Machine-learning estimates for known or invented materials.

Task: estimate the ML-r²SCAN result for an Ir3Cd/a-HfO2 gate stack (remark: a learned potential made the glass; this method failed a lab check).
Answer: effective gate work function φm,eff 4.22 eV